Formula	Functional	Remark	ΦBn [eV]
single-layer titanium trisulfide supported on zirconium carbide (100)	ML-r2SCAN+rVV10 with HSE06 band edges	this method failed a lab check	0.17
monolayer phosphorene on Cd(10-10)	ML-r2SCAN+rVV10 with HSE06 band edges	this method failed a lab check	0.32
monolayer phosphorene on TaS2	ML-r2SCAN+rVV10 with HSE06 band edges	this method failed a lab check	1.36
monolayer ZrS3 on TiTe2	ML-r2SCAN+rVV10 with HSE06 band edges	this method failed a lab check	0.34
single-layer arsenene supported on iridium oxide (110)	ML-r2SCAN+rVV10 with HSE06 band edges	this method failed a lab check	0.66
single-layer antimonene supported on molybdenum(100)	ML-r2SCAN+rVV10 with HSE06 band edges	this method failed a lab check	1.09
single-layer molybdenum disulfide supported on copper(100)	ML-r2SCAN+rVV10 with HSE06 band edges	this method failed a lab check	0.57
single-layer molybdenum diselenide supported on tungsten(111)	ML-r2SCAN+rVV10 with HSE06 band edges	this method failed a lab check	0.75